The numbers that follow are not calculations or measurements: all are machine-learned estimates of what the specified method would give. Some random noise has been added.

Entry for Au at a site normally held by Ga in the first coordination shell of an extra Cl atom between lattice sites in GaSb (F-43m): ML-estimated HSE06 defect binding energy (pair and separate parts all uncharged, positive means bound) = 0.7 eV.
The defect binding energy (pair and separate parts all uncharged, positive means bound) obtained with ML-estimated HSE06 for a pair of adjacent defects in zinc-blende GaP comprising the Ru interstitial and an extra F atom between lattice sites is 1.5 eV.
Density functional theory with ML-estimated r2SCAN puts the segregation energy (best interface site versus semiconductor bulk, negative values favour pile-up) for substitutional Al placed at the VCoSi (relaxed from COD 8102916)-on-Si(111) interface (remark: an idealized interface) at about -1.2 eV.
Going by ML-estimated HSE06, the pair binding energy (neutral charge states, negative if unbound) for As at a site normally held by Ge directly beside a substitutional P atom in Ge should be about 0.3 eV.
According to ML-estimated HSE06, the binding energy (energy released when two neutral defects form a neutral pair) for the nearest-neighbour configuration of a single Na interstitial and one Cl atom in place of a host Sb atom in GaSb (F-43m) equals about 0.67 eV.
The ML-estimated HSE06 result for the neutral binding energy (referenced to the two isolated neutral defects, positive if pairing is favoured) of a complex of the Sc_Ge substitutional defect and one N atom in place of a host Si atom at nearest-neighbour separation in SiGe (F-43m) is 3.3 eV.
The table lists the ML-estimated HSE06 vacancy-dopant cluster binding energy (amount by which the neutral cluster lies below all its isolated neutral parts) for the NB3V complex in Ge as 2.13 eV.
ML-estimated HSE06 pairing energy (isolated neutral defects minus neutral pair, positive if bound) for Si containing a single Se atom replacing Si and Be on the Si sublattice as nearest neighbours: 2.7 eV.
The binding energy (cost of moving the two defects far apart, all species neutral) obtained with ML-estimated HSE06 for a single Co atom replacing Ge next to a substitutional B atom in germanium is -0.2 eV.
Density functional theory with ML-estimated HSE06 puts the pair dissociation energy (energy needed to split the neutral pair into isolated neutral defects) for the F_i defect next to interstitial S in germanium at 1.2 eV.
Entry for a substitutional Ga atom at the interface that SiGe(110) forms with ScIr2 (remark: an idealized interface): ML-estimated r2SCAN segregation energy (best interface site versus semiconductor bulk, negative values favour pile-up) = -0.5 eV.
For substitutional C where TiNi3 (relaxed from COD 1010452) meets Si(111) (remark: an idealized interface), the segregation energy (best interface site versus semiconductor bulk, negative values favour pile-up) at the ML-estimated r2SCAN level of theory is about -0.9 eV.
